Task: estimate the ML-HSE06 hybrid DFT result for N(As) in Pa3AsN4 in Cmcm, no. 63 (remark: further charges may be stable).
Answer: acceptor ionization energy (0/-1) 1.2 eV

Q: What does ML-r2SCAN meta-GGA give for V(O) (q = 0) in Au2TeO6 in P212121, no. 19 (O-rich growth conditions)?
A: The E_f is 1.4 eV.

Q: What does ML-HSE06 + SOC give for the GaSb/Zn0.75Cd0.25Se0.1875Te0.8125 heterojunction, coherently strained to (001)-oriented InAs (remark: this method failed a lab check)?
A: The band offset VBM(GaSb) − VBM(Zn0.75Cd0.25Se0.1875Te0.8125) is 0.8 eV.

Q: What does ML-r2SCAN+rVV10 give for a-Sb40Te31Se25Ga4 (remark: a learned potential made the glass)?
A: The formation energy is -0.1 eV/atom.

Q: What does ML-r2SCAN meta-GGA give for a (001) slab of SnPt2Ga2 in I4/mmm, no. 139?
A: The surface energy γ is 0.8 J m⁻².

Task: estimate the ML-r2SCAN meta-GGA result for Sr3LaO4 in Pm-3m, no. 221.
Answer: bulk modulus 106 GPa

Q: What does ML-r2SCAN meta-GGA give for a (211) slab of Hf2TcGa2 in P4/mbm, no. 127?
A: The work function is 4.2 eV.

Q: What does ML-RPBE give for a (001) slab of Ba2Cu3SnHgTe7 in I-42m, no. 121?
A: The OH adsorption energy (RPBE) is 0.4 eV.

Q: What does ML-r2SCAN+rVV10 give for Sr2Zn3Ga5 in P-4m2, no. 115?
A: The bulk modulus is 61 GPa.

Task: estimate the ML-r2SCAN+rVV10 result for amorphous Y2O3-doped GeO2 (5.3 mol% Y2O3) (remark: a learned potential made the glass).
Answer: Young's modulus 53 GPa

Q: What does ML-r2SCAN+rVV10 give for C28H18Eu2Cr4O16S2 in P-1, no. 2?
A: The plasma frequency ωp is 0.3 eV.

Task: estimate the ML-r2SCAN meta-GGA result for Sc2Ni6B in I41/amd.
Answer: electron-phonon resistivity at 300 K 22 micro-ohm cm

Task: estimate the ML-r2SCAN with HSE06's shift result for amorphous HfO2/Ga2O3-doped SnO2 (9.4 mol% HfO2 and 4.7 mol% Ga2O3) (remark: a learned potential made the glass; this method failed a lab check).
Answer: predicted Tauc gap 2.5 eV

Q: What does ML-r2SCAN+rVV10 with HSE06 band edges give for the bcc K(100)/cubic BeSe(110) contact (remark: this method failed a lab check)?
A: The n-type SBH is 0.4 eV.

Task: estimate the ML-HSE06 hybrid DFT result for Sr(In) in Mg2InSbN4 in Pmn21, no. 31 (remark: further charges may be stable).
Answer: acceptor ionization energy (0/-1) 0.7 eV

Q: What does ML-r2SCAN with HSE06 band edges give for Nb5Si3 on AlSb(001) (remark: this method failed a lab check)?
A: The n-type SBH is 1.0 eV.

Q: What does ML-evGW0 give for Au2SiO3 in P212121, no. 19?
A: The predicted band-gap energy is 2.5 eV.

Q: What does ML-r2SCAN+rVV10 give for VI2 in bilayer form (remark: this method failed a lab check)?
A: The separation work is 0.21 J m⁻².

Q: What does ML-r2SCAN meta-GGA give for Sb3Pd on amorphous ZrO2 (remark: a learned potential made the glass)?
A: The rigid work of separation is 0.2 J m⁻².

Q: What does an ML model of a dielectric-dependent hybrid + SOC give for the PbTiO3/SrGe0.75Ti0.25O3 heterojunction, coherently strained to (001)-oriented NdGaO3 (remark: this method failed a lab check)?
A: The band offset VBM(PbTiO3) − VBM(SrTi0.25Ge0.75O3) is 1.3 eV.

Q: What does ML-r2SCAN meta-GGA give for Fr4RhO5 in I4, no. 79?
A: The predicted band-gap energy is 1.0 eV.

Q: What does ML-r2SCAN+rVV10 give for Y9Zr3Te4Se12 in Pm, no. 6?
A: The orientation-averaged linear expansion coefficient α(300 K) is 10 ×10⁻⁶ K⁻¹.

Task: estimate the ML-r2SCAN meta-GGA result for Ir3NbAl2 in P4/mmm, no. 123.
Answer: bulk modulus 260 GPa

Task: estimate the ML-r2SCAN+U result for Ra3Li4Cu3NiSbO12 in Imm2 (at 300 K).
Answer: lattice contribution to thermal conductivity in the isotopically pure limit 2.3 W/(m·K)

Q: What does ML-r2SCAN meta-GGA give for a-W39Ta33Co17N11 (remark: a learned potential made the glass)?
A: The formation energy is 0.1 eV/atom.

Q: What does ML-r2SCAN+rVV10 give for a (001) slab of Be5Hf4S13 in I4/mmm, no. 139 (from the bulk band edges)?
A: The valence band maximum below the vacuum level is 5.9 eV.

Task: estimate the ML-r2SCAN meta-GGA result for Sc4Ge15Pt10Rh21 in P-3m1, no. 164.
Answer: ΔHf -0.7 eV/atom

Q: What does ML-r2SCAN meta-GGA give for KBiW2Se4O4 in R3m, no. 160?
A: The predicted band-gap energy is 1.0 eV.

Q: What does ML-r2SCAN meta-GGA give for BaCoSi2 in Cmcm, no. 63 (remark: without LO-TO splitting)?
A: The top zone-centre optical mode is 384 cm⁻¹.

Q: What does ML-r2SCAN meta-GGA give for the interface between Pd5B2 and InP(110)?
A: The interfacial energy σ is 0.4 J m⁻².

Q: What does ML-r2SCAN+rVV10 give for KAg2Cl3 in Cmcm, no. 63?
A: The shear modulus G is 6 GPa.

Q: What does ML-r2SCAN meta-GGA give for V(Os) (q = 0) in Rb2OsF8 in Imm2, no. 44 (Os-rich growth conditions)?
A: The E_f is 10.5 eV.